Learned estimates of DFT results for materials that may not exist.

At the ML-r2SCAN level, scandium silver selenide (Sc₂AgSe₃) (No. 25) shows a shear modulus G of 28 GPa.
At the ML-HSE06 level, zinc strontium oxide (ZnSrO₂) (No. 29) shows a heat of formation of -2.1 eV per atom.